Estimated by a model fitted to DFT

m-hafnium(IV) oxide, pair made of iron in an interstitial position and substitutional zirconium on the hafnium site by ML-predicted HSE06 hybrid DFT (remark: shallow levels aren't counted) => (+/0) charge transition level above the VBM 3.59 eV